Estimates, from a fitted model

compound | ML-estimated bandgap [eV]
In₀.₂₉Ga₀.₇₁P (F4̄3m, No. 216): 2.18
SbPbS2Br: 1.77
Cs₂Ni₂Cl₀.₀₉Br₂.₉₁I₃: 1.77
TeF₀.₀₃I₃.₉₇: 1.28
Mo₂S₀.₉₄Se₀.₀₆Br₂: 1.50
Fe₂.₆₉In₀.₀₅Al₀.₁O₄: 2.16
Cu₀.₉₆Ag₀.₀₄AlS₂: 3.45
Na0.75Rb2.25Ta2AgSe12: 1.49